Machine-learning estimates, not calculations

| crystal | symmetry | case | functional | remark | result |
|---|---|---|---|---|---|
| bulk hexagonal BN | - | Zn_B substitution next to a Na_i interstitial | ML-estimated HSE06 | - | binding energy (positive if they attract) (Fermi level at mid-gap) 1.72 eV |
| tungstenite (WS2) | P63/mmc | nearest-neighbor pair of chlorine substituting for sulfur and boron in place of one tungsten atom | estimated HSE06 | - | binding energy (positive if they attract) (B_W(-2) + Cl_S(0) → B_W–Cl_S(-2)) 1.89 eV |
| ZB GaAs | - | single Mn atom replacing Ga as a nearest neighbour of Ni at an interstitial site | ML-HSE06 | - | binding energy of the complex formed via Mn_Ga(0) + Ni_i(0) → Mn_Ga–Ni_i(0) 0.56 eV |
| 4H-SiC | - | Li on Si's site next to interstitial Cu | surrogate HSE06 | shallow levels aren't counted | transition level above valence band (-1/-2) 1.4 eV |
| α-quartz SiO2 | - | nearest-neighbor pair of a nitrogen interstitial and carbon on the silicon site | estimated HSE06 | - | neutral-state association energy 1.27 eV |
| bulk 2H-WSe2 | - | substitutional Li on the W sublattice paired with substitutional Si on the W sublattice | ML-HSE06 | shallow levels aren't counted | -1/-2 thermodynamic level below the CBM 0.7 eV |
| Si2N2O | Cmc21 | Ga at a site normally held by N in the first coordination shell of substitutional Hf on the Si site | ML-HSE06 | - | fixed-charge binding energy (q = 0) 0.48 eV |
| Hf0.5Zr0.5O2 in hafnia's polar orthorhombic form, with Hf and Zr in alternate (001) planes | - | As on Zr's site next to C on Hf's site | ML-estimated HSE06 | - | fixed-charge binding energy (q = +4) 0.62 eV |